Output of a DFT surrogate for real and hypothetical materials

ordered RbTe0.5S1.5(100) surface in P21/c / ML-r²SCAN+rVV10 / ionization energy 5.02 eV
KxAg1−xTaO3 (x = 0.5)/NaSbO3 heterojunction, coherently strained to (001)-oriented NdGaO3 / an ML model of a dielectric-dependent hybrid with spin–orbit coupling (remark: this method failed a lab check) / valence band offset of K0.5Ag0.5TaO3 with respect to NaSbO3 1.27 eV
TiV on amorphous ZrO2 / ML-r²SCAN (remark: a learned potential made the glass; this method failed a lab check) / effective work function 3.79 eV
Cr(110) on PdCoO2(01−11) (delafossite structure) / ML-r²SCAN+rVV10 (remark: this method failed a lab check) / separation work 3.60 J/m2
Ti2SrGe2O9 in I4/mmm / ML-r²SCAN / formation enthalpy -2.68 eV/atom
CuNaO in I4/mmm, point defect H_i / ML-HSE06 (remark: further charges may be stable) / trap level E_t − E_v (0/+) 0.55 eV
SrZrO3/KNbO3 heterojunction, coherently strained to (001)-oriented Ba0.5Ca0.5GeO3 / an ML model of a dielectric-dependent hybrid with spin–orbit coupling (remark: this method failed a lab check) / conduction band offset of KNbO3 with respect to SrZrO3 -2.56 eV
Nb2Ta4O15 in P-1 / ML-r²SCAN+U+rVV10 / estimated E_g 2.99 eV
amorphous 40.7HfO2-16.3La2O3-24.4TiO2-18.6ZrO2 (mol%) / ML-r²SCAN with HSE06's shift (remark: a learned potential made the glass; this method failed a lab check) / estimated optical band gap (Tauc) 4.55 eV
amorphous Si0.51Y0.37Al0.12O0.933N0.548 / an ML model of a learned potential / mass per unit volume 3.82 g/cm3
Ta12Si15NiAs10Rh2(110) surface in Cmcm / ML-RPBE / DFT-RPBE adsorption energy E_ads of H -0.36 eV
amorphous 65.2ZrO2-27.8TiO2-7Al2O3 (mol%) / ML-r²SCAN+rVV10 (remark: a learned potential made the glass) / density (d) 4.88 g/cm3